## Mg5SeS4 (I-4m2), Se on Mg's site, in the growth that favours it most
ML-r²SCAN with HSE06 band edges results
remark: further charges may be stable
formation energy with Fermi level in mid gap: 2.15 eV

## Ba4Sb6O19 (I23), substitutional Rb impurity at the Ba site (Rb(Ba)), growth conditions most conducive to defect formation
ML-r²SCAN with HSE06 band edges results
remark: further charges may be stable
formation energy with Fermi level in mid gap: 1.35 eV

## La2Tm2Be2GeO11 (P-42_1m), antisite Ge on the Be sublattice (Ge(Be)), growth conditions most conducive to defect formation
ML-r²SCAN with HSE06 band edges results
remark: further charges may be stable
formation energy with Fermi level in mid gap: 0.73 eV

## barium antimonate (P-31m), substitutional Ho impurity at the Ba site (Ho(Ba)), growth conditions most conducive to defect formation
ML-r²SCAN with HSE06 band edges results
remark: further charges may be stable
formation energy with Fermi level in mid gap: 0.90 eV

## Cs3TaSe4 (Pnma), Br on Se's site, in the growth that favours it most
ML-r²SCAN+rVV10 with HSE06 band edges results
remark: further charges may be stable
formation energy with Fermi level in mid gap: 0.89 eV

## dibarium trisilicate (P2_1/c), substitutional Y impurity at the Ba site (Y(Ba)), growth conditions most conducive to defect formation
ML-r²SCAN with HSE06 band edges results
remark: further charges may be stable
formation energy with Fermi level in mid gap: 0.03 eV

## Ta2Ge2O7 (I-42d), substitutional Co impurity at the Ge site (Co(Ge))
an ML model of the study of a defect (r²SCAN, against HSE06's band edges) results
remark: further charges may be stable
defect's formation energy in mid-gap, under the growth that favours it: 1.17 eV

## CaGeO3 (Pnma), N on O's site, in the growth that favours it most
ML-r²SCAN with HSE06 band edges results
remark: further charges may be stable
formation energy with Fermi level in mid gap: 3.16 eV